Machine-learning estimates, not calculations

cubic Ir(110)/orthorhombic Ni2Si(100); estimated r2SCAN+rVV10; work of separation 5.35 J/m²
B2 NdZn(110)/cubic LaRh2(110); estimated r2SCAN+rVV10; work of separation 3.11 J/m²
cubic Ir(110)/sulvanite-type Cu3VSe4(100); estimated r2SCAN+rVV10 (remark: this method failed a lab check: work of separation); work of separation 2.03 J/m²
hexagonal WC(11-20)/monoclinic Ni3Sn4(100); estimated r2SCAN+rVV10; work of separation 4.33 J/m²
R-3m MgB9N(10-11) on Pnma Sr2Sn(101); estimated r2SCAN+rVV10; work of separation 2.21 J/m²
Fm-3m Ag(110) on I-42d ZnSnSb2(110); estimated r2SCAN+rVV10 (remark: this method failed a lab check: work of separation); work of separation 1.27 J/m²
orthorhombic V3B4(001)/C49 ZrSi2(001); estimated r2SCAN+rVV10; work of separation 4.31 J/m²
pyrite CuS2(110)/tetragonal MnF2(100); estimated r2SCAN+rVV10 (remark: this method failed a lab check: work of separation); work of separation 0.48 J/m²
P-62m TaN(11-20) on Cmce Ba5Sb4(100); estimated r2SCAN+rVV10 (remark: this method failed a lab check: work of separation); work of separation 1.34 J/m²
CuAu-type NbIr(101)/α-Ga(111); estimated r2SCAN+rVV10; work of separation 3.11 J/m²
tetragonal CuGaS2(110)/rhombohedral InF3(10-14); estimated r2SCAN+rVV10; work of separation 1.08 J/m²
tetragonal YB4(001)/cubic LiZn(100); estimated r2SCAN+rVV10; work of separation 3.18 J/m²
hexagonal NiSb(10-10)/cubic HfRu(100); estimated r2SCAN+rVV10; work of separation 2.94 J/m²
cubic LuS(100)/tetragonal Sr2ZnN2(001); estimated r2SCAN+rVV10 (remark: this method failed a lab check: work of separation); work of separation 2.19 J/m²
MAX-phase Ti2GaN(10-10)/trigonal TiS2(0001); estimated r2SCAN+rVV10 (remark: this method failed a lab check: work of separation); work of separation 1.28 J/m²
Fd-3m LuIr2(111) on P312 SrGeTeO6(0001); estimated r2SCAN+rVV10 (remark: this method failed a lab check: work of separation); work of separation 1.99 J/m²